Within ML-r2SCAN+rVV10 with HSE06 band edges, the V2O5(001) (shcherbinaite structure)–Sn(100) interface is found to have an electron barrier height of 0.49 eV.

Rh(001) on PbF2(111) (fluorite structure) was studied in ML-r2SCAN+rVV10 with HSE06 band edges, where its electron barrier height equals 2.75 eV.

Au(111) on YTaO4(010) (M′-fergusonite structure) was studied in ML-r2SCAN+rVV10 with HSE06 band edges, where its electron barrier height equals 1.93 eV.

the Cu2O(111) (cuprite structure)–W(110) interface was studied in ML-r2SCAN+rVV10 with HSE06 band edges, where its electron barrier height equals 1.02 eV.

W(110) on SrMoO4(001) (scheelite structure) was studied in ML-r2SCAN+rVV10 with HSE06 band edges, where its electron barrier height equals 0.84 eV.

Within ML-r2SCAN+rVV10 with HSE06 band edges, the YTaO4(010) (M′-fergusonite structure)–Ni(001) interface is found to have an electron barrier height of 1.24 eV.

Within ML-r2SCAN+rVV10 with HSE06 band edges, the Zr-terminated CaZrO3(010) (orthorhombic perovskite structure)–NiAl(110) interface is found to have an electron barrier height of 2.13 eV.

Within ML-r2SCAN+rVV10 with HSE06 band edges, the LaAlO3(11−20) (rhombohedral perovskite structure)–Au(111) interface is found to have an electron barrier height of 2.12 eV.

Ni(001) on LiTaO3(10−10) (lithium niobate structure) was studied in ML-r2SCAN+rVV10 with HSE06 band edges, where its electron barrier height equals 1.47 eV.

Within ML-r2SCAN+rVV10 with HSE06 band edges, the AlF3(11−20) (rhombohedral trifluoride structure)–Ti(0001) interface is found to have an electron barrier height of 3.15 eV.

Within ML-r2SCAN+rVV10 with HSE06 band edges, CuZn(110) on KTaO3(110) (cubic perovskite structure) is found to have an electron barrier height of -0.34 eV.

the KTaO3(110) (cubic perovskite structure)–Zn(0001) interface was studied in ML-r2SCAN+rVV10 with HSE06 band edges, where its electron barrier height equals -0.46 eV.

the LiYF4(112) (scheelite structure)–Y(0001) interface was studied in ML-r2SCAN+rVV10 with HSE06 band edges, where its electron barrier height equals 2.58 eV.

Os(0001) on ThO2(110) (fluorite structure) was studied in ML-r2SCAN+rVV10 with HSE06 band edges, where its electron barrier height equals 3.29 eV.

the SrMoO4(001) (scheelite structure)–Ag(001) interface was studied in ML-r2SCAN+rVV10 with HSE06 band edges, where its electron barrier height equals 0.81 eV.

Ga(010) on CaF2(110) (fluorite structure) was studied in ML-r2SCAN+rVV10 with HSE06 band edges, where its electron barrier height equals 4.18 eV.